Output of a DFT surrogate:

ML-DFT-r2SCAN predicts that Co27Se32 [P-1, triclinic] has an elastic shear modulus of 45.7 GPa.
ML-DFT-HSE06 predicts that K3VO4 [P63] has an estimated band gap of 5.51 eV.
ML-r2SCAN+rVV10 gives a neutral bismuth monovacancy (V_Bi) in BiRhNa [P4/nmm, tetragonal] (Bi-rich) an E_form of 2.42 eV.
ML-r2SCAN+rVV10 with HSE06 band edges gives I4/m Ga2Te5 (121)/Fd-3m Si (100), lattice match 3 a barrier height for holes going from Ga2Te5 to Si of -0.23 eV.
ML-r2SCAN+rVV10 predicts that R-3m AgScO2 (0001) deposited on P6_3/mmc MoS2 (0001) (remark: this method failed a lab check) has an ideal work of separation (W_sep) of 0.91 J m-2.
ML-DFT-r2SCAN predicts that a dilute Sr solute in Pd [Fm-3m] has a solution energy relative to the elemental solute of -0.58 eV.
ML-DFT-r2SCAN gives a (100)-oriented surface of PtPdNi18Cr4 [P-1, triclinic] a surface energy σ of 2.30 J m-2.
ML-DFT-r2SCAN gives GeB7 [Fd-3m, cubic] a direction-averaged coefficient of linear thermal expansion (CLTE) at 300 K of 3.5 10⁻⁶/K.
ML-r2SCAN+rVV10 with HSE06 band edges gives P63/mcm Hf5Al3N(10-11) on Fd-3m C(111) (remark: this method failed a lab check) a φ_Bn of 4.13 eV.
ML-DFT-r2SCAN gives the Ga_Au + Au_Ga antisite pair in Au3Fe7Ga3Ca3O20 [R3m, rhombohedral] (charge: 0) a total energy change on exchanging the positions of two nearby atoms of 1.76 eV.
ML-r2SCAN+rVV10 gives CuAg5Ba12 [C2/m, monoclinic] an incompressibility of 11.8 GPa.
ML-DFT-r2SCAN predicts that Bi4CoS7 [C2/m] has a conduction-band effective mass of 4.6 m0.
ML-r2SCAN+rVV10 gives monolayer Sb2Te3 on Td-WTe2 an unrelaxed work of separation W_sep of 0.26 J m-2.
ML-DFT-r2SCAN gives amorphous C53Cu25La22 oxide (remark: a learned potential made the glass) a zero-frequency dielectric constant of 11.8.
ML-DFT-r2SCAN gives Yb3B [Cmcm, orthorhombic] a formation energy from the elements of -0.08 eV atom⁻¹.
ML-r2SCAN with HSE06's shift gives a-Y0.7Lu0.3O0.6N0.6 (remark: a learned potential made the glass; this method failed a lab check) an estimated optical band gap E_g from the Tauc plot of 2.92 eV.
ML-r2SCAN+rVV10 gives a (001)-oriented surface of Sn8Ge12Se15O5 [P-1, triclinic] a VBM depth below vacuum of 5.02 eV.
ML-HSE06 on a learned potential's paths predicts that silver diffusion via vacancies in SnAg2Mg2Te5Se [P2_1, monoclinic] (ion charge: 1, path: the easiest) has an E_mig of 0.58 eV.
ML-r2SCAN+rVV10 predicts that I4_1/amd ScVO4 (100) deposited on R-3m LaCuO2 (01-12), lattice match 2 (remark: this method failed a lab check) has an ideal work of separation (W_sep) of 1.03 J m-2.
ML-HSE06 + spin-orbit coupling gives InGaAs (In content 50%)/AlGaAs (Al content 68.75%) on GaAs(001) (remark: this method failed a lab check) a barrier height for holes going from In0.5Ga0.5As to Al0.6875Ga0.3125As of 0.56 eV.
ML-r2SCAN, averaged at 300 K, over all directions gives W9Pb2BaO24 [P2_1/m, monoclinic] an average hole effective mass of 2.68 m0.
ML-DFT-r2SCAN predicts that ZnGa4Np2Si3 [P4/mmm, tetragonal] has an elastic shear modulus of 41.5 GPa.
ML-DFT-r2SCAN predicts that PdIrSr [Pnma, orthorhombic] has a ħω_p of 3.11 eV.
ML-r2SCAN+U predicts that RhZn2Ti2O9 [P4_2/mnm, tetragonal] has an estimated band gap of 0.07 eV.